Machine-learning estimates, not calculations

[ML-predicted r2SCAN+rVV10] I41md NbAs(001) on R-3m PdCoO2(01-15): separation work = 3.98 J/m²
[ML-predicted r2SCAN+rVV10] Rh(001)/Li3PO4(010) interface (remark: this method failed a lab check: a work of adhesion's change between two substrates): ideal work of separation (W_sep) = 0.82 J/m²
[ML-predicted r2SCAN+rVV10] α-Pt2Si(101) on a rhombohedral CsICl2(10-11) substrate (remark: this method failed a lab check: work of separation): separation work = 1.16 J/m²
[ML-predicted r2SCAN+rVV10] body-centered tetragonal In(101) on a tetragonal Cu2ZnSiTe4(001) substrate (remark: this method failed a lab check: work of separation): separation work = 0.69 J/m²
[ML-predicted r2SCAN+rVV10] Sc(0001) on YVO4(100) (zircon structure) (remark: this method failed a lab check: a work of adhesion's change between two substrates): ideal work of separation (W_sep) = 2.99 J/m²
[ML-predicted r2SCAN+rVV10] Heusler Co2FeGa(111) on a FeB-type ZrGe(001) substrate: separation work = 3.85 J/m²
[ML-predicted r2SCAN+rVV10] C15 HfMo2(100) on an orthorhombic Y3Ge4(001) substrate: separation work = 3.79 J/m²
[ML-predicted r2SCAN+rVV10] body-centered tetragonal In(101) on an orthorhombic AlO2H(100) substrate (remark: this method failed a lab check: work of separation): separation work = 0.3 J/m²
[ML-predicted r2SCAN+rVV10] CaFe2O4-type SrIn2O4(001) on an orthorhombic AlGaN2(110) [wurtzite (10-10)] substrate: separation work = 2.38 J/m²
[ML-predicted r2SCAN+rVV10] bcc K(110) on an orthorhombic Ca2Si(011) substrate (remark: this method failed a lab check: work of separation): separation work = 0.47 J/m²
[ML-predicted r2SCAN+rVV10] Zn(0001)/BaSO4(100) interface (remark: this method failed a lab check: a work of adhesion's change between two substrates): ideal work of separation (W_sep) = 0.33 J/m²
[ML-predicted r2SCAN+rVV10] CoAl(110)/LaPO4(001) interface (remark: this method failed a lab check: a work of adhesion's change between two substrates): ideal work of separation (W_sep) = 0.94 J/m²
[ML-predicted r2SCAN+rVV10] rutile IrO2(110) on a cubic YNiBi(110) substrate (remark: this method failed a lab check: work of separation): separation work = 3.08 J/m²
[ML-predicted r2SCAN+rVV10] hexagonal Pt2B(0001) on a cubic CdSe(110) substrate (remark: this method failed a lab check: work of separation): separation work = 1.44 J/m²
[ML-predicted r2SCAN+rVV10] tetragonal MoSi2(101) on a FeB-type ZrGe(010) substrate: separation work = 2.87 J/m²
[ML-predicted r2SCAN+rVV10] Fm-3m Ca(110) on P63/mmc Mg(0001): separation work = 1.13 J/m²